* Ba3Ag (P4/mmm, tetragonal): ML-r²SCAN visible light transmittance of a 10 nm film 50.0 %
* CrSnTe3 (P2_1/m, monoclinic): ML-r²SCAN plasmonic quality factor −ε_1/ε_2 at 633 nm 0.00
* PbAl2Se2S2 (Cccm, orthorhombic): ML-HSE06 predicted lowest direct bandgap including spin-orbit interaction 2.52 eV
* Mo4CoNi (I422): ML-r²SCAN ε″ (interband, 0.5 eV) 122
* SmTi2Ge2 (I4/mmm, tetragonal): ML-r²SCAN Poisson's ratio 0.245
* TiCuZn5 (P4/mmm): ML-r²SCAN elastic stiffness constant C33 142 GPa
* Ca2CdBiAs (P2_1/m, monoclinic): ML-r²SCAN+rVV10 width of the widest forbidden frequency range between phonon bands 10 1/cm
* La3ScAg2In3 (P-62m, hexagonal): ML-r²SCAN bulk modulus of elasticity 57 GPa
* monoclinic arsenic triselenide (010) covered by rhombohedral zinc hexafluorostannate (01-12): ML-r²SCAN+rVV10 with HSE06 band edges conduction band offset E_c(film) − E_c(substrate) -1.32 eV
* Fe3CoSi4 (P2_1, monoclinic): ML-r²SCAN solar absorptivity of the opaque material 53.3 %
* Ta15Cr5Ir4Rh16 (Fmmm): ML-r²SCAN total DOS at the Fermi energy calculated with SOC 0.588 per eV per atom
* orthorhombic nickel monoboride (010) grown on cubic FeNi3(100), coincidence cell 3: ML-r²SCAN+rVV10 shortest interatomic distance across the interface 2.06 angstrom